Estimates for ideal, clean interfaces

With ML-r2SCAN+rVV10, we obtain for Cu3Sn(001) (Pmmn)/Pt2Si(112) (I4/mmm) a work of separation (WoS) of 2.58 J m⁻².
With ML-r2SCAN+rVV10, we obtain for Ti4O5(100) (I4/m)/Ta4N5(100) (I4/m) a work of separation (WoS) of 4.39 J m⁻².